Rough figures, taken from calculations and perturbed at random

Within approximate HSE06, B on Ge's site next to interstitial F in diamond-cubic Ge in Fd-3m is found to have a binding energy (positive if they attract) (between neutral defects) of 1.32 eV.
Within approximate HSE06, the Cl_O-Si_Al complex in α-Al2O3 is found to have a transition level above valence band (0/-1) of 7.4 eV.
Within approximate HSE06, a complex of the Si_In substitutional defect and a single In vacancy at nearest-neighbour separation in bixbyite In2O3 (remark: the host may rearrange around Si_In–v_In(+1)) is found to have a +1/-2 ionization level above the VBM of 1.76 eV.
Within approximate HSE06, the Si_Hf-V_Hf complex in HfSiO4 in I41/amd (remark: the host may rearrange around Si_Hf–v_Hf(+2); the host may rearrange around Si_Hf–v_Hf(+1)) is found to have a +2/+1 thermodynamic level below the CBM of 6.87 eV.
Within approximate HSE06, sulfur at an oxygen site beside nitrogen in place of one oxygen atom in wurtzite ZnO (remark: N_O–S_O(+4) may not be converged; N_O–S_O can rearrange into a lower defect; the host may rearrange around N_O(+3)) is found to have a defect-pair binding energy for N_O(+3) + S_O(0) + h⁺ → N_O–S_O(+4) of 0.87 eV.
Within approximate HSE06, Be on Al's site next to a vacancy of Al in wurtzite AlN in P63mc (remark: Be_Al–v_Al(-4) may not be converged; Be_Al–v_Al can rearrange into a lower defect) is found to have a ε(-3/-4) referenced to the valence band edge of 4.22 eV.
Within approximate HSE06, a complex of Ge replacing a C atom and Mg at a C site in cubic diamond (C) is found to have a 0/-1 charge-state transition energy above the VBM of 4.23 eV.
One Mg atom in place of a host Ga atom adjacent to one Sn atom in place of a host Ga atom in wurtzite GaN in P63mc was studied in approximate HSE06, where its binding energy (positive if they attract) (between neutral defects) equals 3.81 eV.
Si on Hf's site next to Ti on Hf's site in monoclinic HfO2 was studied in approximate HSE06, where its pair binding energy at total charge +1 equals 0.17 eV.
Within approximate HSE06, interstitial H beside a missing Ge atom in rutile GeO2 in P42/mnm (remark: the host may rearrange around v_Ge–H_i(0); v_Ge–H_i can rearrange into a lower defect) is found to have a depth of the 0/-2 level below the CBM of 2.21 eV.
A complex of a vacancy left by a missing P atom and one H atom in an interstitial position at nearest-neighbour separation in zinc-blende GaP was studied in approximate HSE06 (remark: v_P–H_i can rearrange into a lower defect), where its 0/-1 thermodynamic level (from VBM) equals 1.3 eV.
A vacancy on the As site in zinc-blende GaAs in F-43m was studied in approximate HSE06 (remark: v_As can rearrange into a lower defect), where its thermodynamic charge transition level (+1/-1) from the valence band equals 1.36 eV.
Within approximate HSE06, Ga vacancy in zinc-blende GaSb is found to have a E_C − ε(-2/-3) of 1.1 eV.
Ge_Sc with a neighbouring V_Sc carrying total charge -2 in Sc2O3 (bixbyite) was studied in approximate HSE06, where its migration enthalpy (in all three dimensions) equals 2.26 eV.
A nearest-neighbor pair of arsenic substituting for tellurium and substitutional silver on the cadmium sublattice in zinc-blende CdTe was studied in approximate HSE06 (remark: the host may rearrange around Ag_Cd–As_Te(0)), where its transition level for 0/-1 relative to the VBM equals 0.5 eV.
Within approximate HSE06, a carbon atom occupying a silicon site paired with scandium in place of one silicon atom in 4H-SiC is found to have a 0/-1 thermodynamic level (from VBM) of 1.04 eV.
Within approximate HSE06, Cl on interstitial sites with charge -1 in MoS2 (bulk 2H) (remark: r2SCAN's barrier changed by -0.26 eV from the smaller supercell to the larger, so it may not be converged in the cell's size) is found to have a long-range migration barrier (within the (0 0 1) plane) of 1.02 eV.
W migration by the interstitial mechanism in ZnS in F-43m (zinc-blende, charge 0) was studied in approximate HSE06 (remark: The program warned of excitonic_instability at the lowest form or on the highest hop, so an electronic state may not be the lowest; At the highest saddle the closed shell isn't the lowest electronic state; If the spin changes on the way, to 4 unpaired electrons, the barrier in r2SCAN could be as low as 0.61 eV; If the spin changes on the way, to 4 unpaired electrons, the barrier in HSE06 could be as low as 0.64 eV; If the spin changes on the way, to 2 unpaired electrons, the barrier in r2SCAN in the smaller cell could be as low as 0.98 eV), where its migration enthalpy (in all three dimensions) equals 1.5 eV.
Substitutional Sb on the Si site as a nearest neighbour of a vacant Ge site in zinc-blende SiGe in F-43m (an ordered alloy) was studied in approximate HSE06 (remark: Sb_Si–v_Ge(+1) can rearrange into a lower defect; Sb_Si–v_Ge(0) can rearrange into a lower defect; Sb_Si–v_Ge can rearrange into a lower defect; at or just beyond a band edge in HSE06), where its position of the +1/0 level above the VBM equals 0 eV.
C on O's site next to N on O's site in β-Ga2O3 was studied in approximate HSE06, where its binding energy (positive if they attract) (between neutral defects) equals 1.91 eV.
A nearest-neighbor pair of Pt replacing a Si atom and a Bi atom occupying a Si site in silicon was studied in approximate HSE06 (remark: at or just beyond a band edge in HSE06), where its +2/+1 level below the conduction band minimum equals 0.83 eV.
O vacancy in A-La2O3 was studied in approximate HSE06, where its transition level above valence band (+2/+1) equals 3.87 eV.
A nearest-neighbor pair of a Ga_Zr substitution and C replacing an O atom in monoclinic ZrO2 was studied in approximate HSE06, where its neutral binding energy equals 3.89 eV.
Within approximate HSE06, Hf on In's site next to a vacancy of Zn in InGaZnO4 in P2/m (an ordered alloy) is found to have a defect-pair binding energy for Hf_In(+1) + v_Zn(-2) → Hf_In–v_Zn(-1) of 0.51 eV.
A complex of substitutional N on the O site and N substituting for O at nearest-neighbour separation in rhombohedral LaAlO3 in R-3c was studied in approximate HSE06, where its E(+3/+2) − E_VBM equals 1.74 eV.
Within approximate HSE06, the O-on-N substitution paired with Mg occupying one Si site at nearest-neighbour distance in β-Si3N4 in P63/m is found to have a binding energy evaluated at the valence band's top of 1.43 eV.
Substitutional Y on the Zr site and N on the O sublattice on neighbouring sites in HfZrO4 in Pc (an ordered alloy) was studied in approximate HSE06, where its binding energy (positive if they attract) (N_O(+1) + Y_Zr(-1) → N_O–Y_Zr(0)) equals 0.23 eV.
Within approximate HSE06, a nearest-neighbor pair of the tungsten vacancy and a vacancy on the selenium site in 2H-WSe2 (remark: a lower state of v_Se–v_W(-1) may be missing; the host may rearrange around v_Se–v_W(-2)) is found to have a ε(-1/-2) above the valence band maximum of 1.28 eV.
A complex of carbon substituting for oxygen and carbon in place of one silicon atom in α-quartz SiO2 in P3221 was studied in approximate HSE06, where its complex binding energy with E_F at mid-gap equals 2.27 eV.
A H atom at an interstitial site beside a vacant As site in cubic BAs in F-43m was studied in approximate HSE06 (remark: v_As–H_i(0) can rearrange into a lower defect; v_As–H_i can rearrange into a lower defect), where its +1/0 ionization level above the VBM equals 0.38 eV.
Within approximate HSE06, interstitial H next to interstitial H in zinc-blende AlAs is found to have a neutral complex dissociation energy of 2.8 eV.
A complex of fluorine substituting for oxygen and a missing oxygen atom in rock-salt MgO was studied in approximate HSE06, where its energy of the +2/+1 transition below the conduction band bottom equals 2.45 eV.